# Values estimated by a neural network for possibly hypothetical materials

ML-RPBE predicts that the (20$\bar{2}$5) surface of rhombohedral AuSbTe$_2$ [R$\bar{3}$m] has a DFT-RPBE adsorption energy E$_{ads}$ of H of 0.42 eV.

ML-RPBE predicts that the (103) surface of tetragonal Zr$_4$Zn$_2$InAg$_9$ [P4/mmm] has a DFT-RPBE adsorption energy E$_{ads}$ of Cl of -2.05 eV.

ML-r2SCAN predicts that trigonal Sc$_4$CrSbAs$_3$Ru$_3$O$_{24}$ [P312] has an estimated E$_g$ of 0.38 eV.

ML-r2SCAN gives the iron–silicon anti-site defect pair in orthorhombic ScFe$_4$Si$_2$ [Pnnm] (charge: 0) a formation energy of a pair of neighbouring anti-site defects of 1.55 eV.

ML-r2SCAN predicts that amorphous Si$_{0.75}$Ge$_{0.14}$Zn$_{0.11}$O$_{1.89}$ (remark: a learned potential made the glass) has a static relative permittivity ε$_r$ of 4.62.

ML-r²SCAN+U predicts that the (001) surface of monoclinic PbW$_2$O$_6$ [C2/m] has a surface energy of 0.41 J/m2.

ML-PBEsol gives Mg5Rh2Ag [Pbam] an estimated E$_g$ of 0.00 eV.

ML-r²SCAN+rVV10 predicts that a Fe(110) coating on Sr-terminated SrZrO$_3$(010) (orthorhombic perovskite structure) (remark: this method failed a lab check) has a work of interfacial separation per unit area of 1.25 J/m2.